rhombohedral AcH<sub>2</sub>F (R3m); ML-DFT-HSE06; predicted least direct gap with spin-orbit coupling 4.1 eV
monoclinic C<sub>12</sub>H<sub>17</sub>ClO<sub>3</sub> (P2<sub>1</sub>); ML-r²SCAN+rVV10; predicted least direct gap with spin-orbit coupling 4.1 eV
Ba3Sb2O8 (C2); ML-DFT-r2SCAN; predicted least direct gap with spin-orbit coupling 3.6 eV
orthorhombic CaBiF<sub>5</sub> (Pbcm); ML-DFT-r2SCAN; predicted least direct gap with spin-orbit coupling 5.3 eV
tetragonal Ag<sub>2</sub>MgSiSe<sub>4</sub> (I-42m); ML-DFT-r2SCAN; predicted least direct gap with spin-orbit coupling 1.2 eV
orthorhombic BaCaZnTe<sub>3</sub> (Cmcm); ML-r²SCAN+rVV10; predicted least direct gap with spin-orbit coupling 1.6 eV
trigonal CsKPoI<sub>6</sub> (P312); ML-DFT-HSE06; predicted least direct gap with spin-orbit coupling 1.9 eV
monoclinic Li<sub>8</sub>Bi<sub>2</sub>PtO<sub>10</sub> (C2/m); ML-DFT-r2SCAN; predicted least direct gap with spin-orbit coupling 1.4 eV